Machine-learning estimates, not calculations

TiGe2(010) [Fddd]/NiBr2(0001) [R-3m] stack by estimated r2SCAN+rVV10 (remark: this method failed a lab check: work of separation) => work of separation 0.33 J m⁻²
P63/mmc Sm(0001) on P-3m1 MgCl2(0001) by estimated r2SCAN+rVV10 (remark: this method failed a lab check: work of separation) => work of separation 0.29 J m⁻²
Au(111) on TiAl-ended Ti3AlC(111) (antiperovskite structure) by estimated r2SCAN+rVV10 (remark: this method has passed no lab check, and failed one on pairs that react) => work of separation 3.47 J m⁻²
MoSi2(001) (molybdenum disilicide structure)–CuPd(110) interface by estimated r2SCAN+rVV10 (remark: this method has passed no lab check, and failed one on pairs that react) => work of separation 4.01 J m⁻²
F-43m NiMnSb(111) on R-3m Bi2GeTe4(0001) by estimated r2SCAN+rVV10 (remark: this method failed a lab check: work of separation) => work of separation 1.47 J m⁻²
Ni2Ge(001) [Pnma]/NbAs(103) [I41md] stack by estimated r2SCAN+rVV10 => work of separation 2.83 J m⁻²
Zr3Ge(100) [P42/n]/NbGa3(001) [I4/mmm] stack by estimated r2SCAN+rVV10 => work of separation 3.25 J m⁻²
Pm-3m TmAu(110) on P-3m1 Co2AlSi2(01-11) by estimated r2SCAN+rVV10 => work of separation 2.79 J m⁻²
LaCuO3(11-20) [R-3c]/Pd4Se(001) [P-421c] stack by estimated r2SCAN+rVV10 => work of separation 1.93 J m⁻²
NaCl(110) [Fm-3m]/Ca3WO6(010) [P21/c] stack by estimated r2SCAN+rVV10 => work of separation 0.91 J m⁻²
Na2PtO2(011) [Immm]/SnO2(110) [P42/mnm] stack by estimated r2SCAN+rVV10 => work of separation 0.97 J m⁻²
Fe3Al(110) [Fm-3m]/CuAl2(211) [I4/mcm] stack by estimated r2SCAN+rVV10 => work of separation 3.43 J m⁻²
ZrO2(110) [Fm-3m]/CuAlS2(110) [I-42d] stack by estimated r2SCAN+rVV10 => work of separation 1.75 J m⁻²
Co(10-11) [P63/mmc]/ScAl3(111) [Pm-3m] stack by estimated r2SCAN+rVV10 => work of separation 3.62 J m⁻²
ScNbO4(010) [P2/c]/CaSO4(010) [Cmcm] stack by estimated r2SCAN+rVV10 => work of separation 0.8 J m⁻²
CuGaO2(01-12) [R-3m]/CsGeI3(11-20) [R3m] stack by estimated r2SCAN+rVV10 => work of separation 0.35 J m⁻²